## As₃PH₉S₁₁O₂F₃ (space group P1̄)
ML-HSE06 results
estimated least direct gap: 3.6 eV

## Nb₁₄BMo (space group Cmmm)
ML-r2SCAN results
least unscreened plasma energy over polarisations: 4.9 eV